{"formula": "Sc2LiAuC (scandium lithium gold carbide)", "sg": "P4/mmm", "xc": "ML-r2SCAN meta-GGA", "DOS(EF) (with SOC) [per eV per atom]": 0.543}